Approximate values: calculated results with some random noise added.

As for Ba3P2O8(0001) deposited on La2O2Se(0001), the VBO (Ba3P2O8 − La2O2Se) with approximate r2SCAN+rVV10 with HSE06 band edges comes out at about -2.14 eV.
With exchange and correlation described by approximate r2SCAN+rVV10 with HSE06 band edges, the VBO (BN − V2MoO8) for zinc-blende BN(110) deposited on V2MoO8(010) is 1.10 eV.
In the approximate r2SCAN+rVV10 with HSE06 band edges description of Fm-3m CeO2(111) on C2/c LaNbO4(22-1), the VBO (CeO2 − LaNbO4) is about 0.0 eV.
Here the VBO (Sr2Si − InS) for Pnma Sr2Si(001) on Pnnm InS(100) is given by approximate r2SCAN+rVV10 with HSE06 band edges as about 0.69 eV.
Our approximate r2SCAN+rVV10 with HSE06 band edges estimate of the VBO (CuBS2 − MoS2) for CuBS2(110) deposited on rhombohedral MoS2(0001) is about -0.40 eV.
For CsAu(110) deposited on Ba2ZnN2(110), the VBO (CsAu − Ba2ZnN2) at the approximate r2SCAN+rVV10 with HSE06 band edges level of theory is -0.60 eV.
The predicted VBO (Si − ZnSiO3) for Si(111) deposited on ZnSiO3(100), using approximate r2SCAN+rVV10 with HSE06 band edges, is 2.91 eV.
For a system consisting of P42/mbc SeO2(100) on P41212 SiO2(101), the approximate r2SCAN+rVV10 with HSE06 band edges VBO (SeO2 − SiO2) is 1.4 eV.
The approximate r2SCAN+rVV10 with HSE06 band edges result for the VBO (PbS − ZnS) of PbS(100) deposited on cubic ZnS(110) is 1.88 eV.
Here the VBO (Sr3V2O8 − Ga2O3) for Sr3V2O8(0001) deposited on rhombohedral Ga2O3(01-12) is given by approximate r2SCAN+rVV10 with HSE06 band edges as about -0.1 eV.
The value we adopt for the approximate r2SCAN+rVV10 with HSE06 band edges VBO (Cu2HgSiSe4 − V2O5) of Cu2HgSiSe4(110) deposited on V2O5(001) is about 2.36 eV.
Modelling BaSnF6(11-20) deposited on BiPO4(10-10) with approximate r2SCAN+rVV10 with HSE06 band edges, one finds that the VBO (BaSnF6 − BiPO4) is -2.98 eV.
In this work, the VBO (CuAlO2 − AlAs) for R-3m CuAlO2(01-12) on F-43m AlAs(110) at the approximate r2SCAN+rVV10 with HSE06 band edges level is -0.25 eV.
If approximate r2SCAN+rVV10 with HSE06 band edges is used for SrZn2P2(0001) deposited on SrWO4(101), the resulting VBO (SrZn2P2 − SrWO4) is about 3.6 eV.
In this work, the VBO (AgInS2 − KH) for I-42d AgInS2(110) on Fm-3m KH(110) at the approximate r2SCAN+rVV10 with HSE06 band edges level is about 1.5 eV.
